Surrogate-model predictions

diamond cubic Si (Fd3̄m), pair made of the Ni interstitial and a single vacancy | surrogate HSE06 | binding energy (positive if they attract) (v_Si(+1) + Ni_i(0) → v_Si–Ni_i(+1)): 1.3 eV
HfZrO₄ (Pc), pair made of W on the Hf site and Ta on the Hf site, an ordered alloy | surrogate HSE06 (remark: shallow levels aren't counted) | transition level below conduction band (-3/-4): 0.22 eV